Estimates, from a fitted model

Columns: ML-estimated band-gap energy [eV]; ML-estimated thermal conductivity [W/mK]; ML-estimated Debye temperature Θ_D [kelvins]; ML-estimated melting point [kelvin]; ML-estimated heat of formation [eV per atom]
CsCaAsTe4: 1.0 0.63 130 860 -0.79
SnPTe3: 0.79 0.85 150 770 -0.12
SbS0.01O0.99Br: 2.9 1.31 170 660 -1.12
Cr1.9S0.1TeO6: 2.5 14.0 630 1800 -1.84
Cs3GdO12Se3: 4.8 1.21 210 1000 -1.74
Na0.04K0.96H2N: 3.5 2.20 310 520 -0.33
Au0.99Ti0.01P3N3I3Cl6: 2.0 1.08 130 410 -0.38
Pb0.96Sr0.04F2: 5.7 1.08 220 1100 -2.42
monoclinic Tl2In2Se7 (C2/c, monoclinic): 1.5 0.58 150 800 -0.38
Rb3V5O13.92S0.08: 1.9 1.59 330 1000 -2.42
Sb0.21La0.79SeI: 1.9 0.56 170 1300 -1.65
Ca0.95Ba0.05MnGe2O6: 3.4 3.48 440 1500 -2.35
Mg2C0.75Si0.25: 1.2 6.4 710 1600 -0.11
Ba2CuCl2O2: 2.1 2.55 260 1300 -2.42
orthorhombic Mg0.12Mn0.88GeN2 (Pna21, orthorhombic): 2.7 11.2 550 1700 -0.44
Eu2GeO4: 2.3 3.02 330 1800 -2.87